Neural-network predictions for real and hypothetical materials (not calculations).

AgVO3·H2O in Pnma, N on O's site
functional: ML-HSE06
remark: further charges may be stable
trap level E$_{t}$ − E$_{v}$ (1+/0): 0.66 eV

Ti$_{2}$Se$_{3}$S in P2$_{1}$, #4
functional: ML-HSE06
ΔH$_{f}$: -1.32 eV/atom

NiZn2Al in P63/mmc
functional: ML-r²SCAN
ΔH$_{f}$: -0.29 eV/atom

Ca$_{2}$Zr$_{2}$PbO$_{8}$ in Cmcm, #63
functional: ML-r²SCAN
r2SCAN electronic dielectric constant: 4.21